According to ML-r²SCAN+rVV10, amorphous Zn36In34Ni20Mg10 oxide (remark: a learned potential made the glass) has a Young modulus of 102 GPa.
According to ML-r²SCAN+rVV10, amorphous Ga5Te86Se9 (remark: a learned potential made the glass) has a Young modulus of 19 GPa.
At the ML-r2SCAN meta-GGA level, amorphous Co81Mo15B4 (remark: a learned potential made the glass; the modulus is about 15% above a fully relaxed glass's) shows a Young modulus of 165 GPa.
According to ML-r2SCAN meta-GGA, Ti73Zn27 amorphous alloy (remark: a learned potential made the glass; the modulus is about 15% above a fully relaxed glass's) has a Young modulus of 97 GPa.
At the ML-r²SCAN+rVV10 level, a-Y2O3–Sc2O3–Ta2O5 (57 mol% Y2O3, 32 mol% Sc2O3, 11 mol% Ta2O5) (remark: a learned potential made the glass) shows a Young modulus of 121 GPa.
According to ML-r²SCAN+rVV10, amorphous Zn55Ga29In9Al7 oxide (remark: a learned potential made the glass) has a Young modulus of 99 GPa.
According to ML-r²SCAN+rVV10, amorphous Al47N50H3 at 2.609 g/cm³ (remark: a learned potential made the glass) has a Young modulus of 267 GPa.
According to ML-r²SCAN+rVV10, a-Si39S35Ga14As12 (remark: a learned potential made the glass) has a Young modulus of 54 GPa.
According to ML-r²SCAN+rVV10, a-Al2O3–TiO2–Y2O3 (31.4 mol% Al2O3, 54 mol% TiO2, 14.6 mol% Y2O3) (remark: a learned potential made the glass) has a Young modulus of 131 GPa.
According to ML-r²SCAN+rVV10, amorphous S56Ge26Pb18 oxide (remark: a learned potential made the glass) has a Young modulus of 42 GPa.
At the ML-r²SCAN+rVV10 level, amorphous Zr36Nb33Hf31 oxide (remark: a learned potential made the glass) shows a Young modulus of 118 GPa.
At the ML-r²SCAN+rVV10 level, a-Ge58Si42 (remark: a learned potential made the glass) shows a Young modulus of 93 GPa.
At the ML-r²SCAN+rVV10 level, a-Sb38Te38As24 (remark: a learned potential made the glass) shows a Young modulus of 24 GPa.
At the ML-r²SCAN+rVV10 level, a-SiO2-Sc2O3-La2O3 (molar ratio 95.8:2.6:1.6) (remark: a learned potential made the glass) shows a Young modulus of 66 GPa.
At the ML-r²SCAN+rVV10 level, amorphous Ta75Co15Hf10 oxide (remark: a learned potential made the glass) shows a Young modulus of 97 GPa.
According to ML-r²SCAN+rVV10, B25Ta75 amorphous alloy (2.067 g/cm3) (remark: a learned potential made the glass) has a Young modulus of 202 GPa.
According to ML-r2SCAN meta-GGA, Cu65La20Ni15 amorphous alloy (remark: a learned potential made the glass; the modulus is about 15% above a fully relaxed glass's) has a Young modulus of 60 GPa.
According to ML-r²SCAN+rVV10, a-Al0.53W0.42Ti0.05O1.7N0.3 (remark: a learned potential made the glass) has a Young modulus of 96 GPa.
According to ML-r²SCAN+rVV10, a-HfO2–ZnO–ZrO2–Nb2O5 (44.3 mol% HfO2, 25.9 mol% ZnO, 21.6 mol% ZrO2, 8.1 mol% Nb2O5) (remark: a learned potential made the glass) has a Young modulus of 124 GPa.
According to ML-r²SCAN+rVV10, amorphous Al61La31Zr8 oxide (remark: a learned potential made the glass) has a Young modulus of 108 GPa.
At the ML-r²SCAN+rVV10 level, a-Se66Sn15Ge14S5 (remark: a learned potential made the glass) shows a Young modulus of 17 GPa.
According to ML-r²SCAN+rVV10, amorphous Ni70Al30 oxynitride with 16% N (remark: a learned potential made the glass) has a Young modulus of 123 GPa.
At the ML-r²SCAN+rVV10 level, a-Te69Si17Sb14 (remark: a learned potential made the glass) shows a Young modulus of 18 GPa.
At the ML-r²SCAN+rVV10 level, a-C45N31B24 (3.289 g/cm3) (remark: a learned potential made the glass) shows a Young modulus of 640 GPa.
At the ML-r2SCAN meta-GGA level, Ni63Al23Ta10Cu4 amorphous alloy (remark: a learned potential made the glass; the modulus is about 15% above a fully relaxed glass's) shows a Young modulus of 133 GPa.
At the ML-r2SCAN meta-GGA level, amorphous Fe81Ta9B10 (remark: a learned potential made the glass; the modulus is about 15% above a fully relaxed glass's) shows a Young modulus of 154 GPa.
At the ML-r²SCAN+rVV10 level, a-Al0.58Pb0.28Y0.09La0.05O0.54N0.54 (remark: a learned potential made the glass) shows a Young modulus of 101 GPa.
According to ML-r²SCAN+rVV10, a-S57As29Ga14 (remark: a learned potential made the glass) has a Young modulus of 22 GPa.
According to ML-r²SCAN+rVV10, a-SiO2–Na2O–ZrO2–TiO2 (69.7 mol% SiO2, 12.4 mol% Na2O, 11.2 mol% ZrO2, 6.7 mol% TiO2) (remark: a learned potential made the glass) has a Young modulus of 60 GPa.
According to ML-r²SCAN+rVV10, a-Si0.63Al0.37O0.45N0.91 (remark: a learned potential made the glass) has a Young modulus of 205 GPa.
At the ML-r2SCAN meta-GGA level, Zr68Ir22Ta10 amorphous alloy (remark: a learned potential made the glass; the modulus is about 15% above a fully relaxed glass's) shows a Young modulus of 85 GPa.
According to ML-r²SCAN+rVV10, a-Ta2O5–SiO2–P2O5–ZrO2 (37.3 mol% Ta2O5, 26.9 mol% SiO2, 11.9 mol% P2O5, 23.9 mol% ZrO2) (remark: a learned potential made the glass) has a Young modulus of 79 GPa.